amorphous HfO₂-Al₂O₃-TiO₂ (molar ratio 66.3:22.7:11) by ML-DFT-r2SCAN (remark: a learned potential made the glass) => static dielectric constant 16.0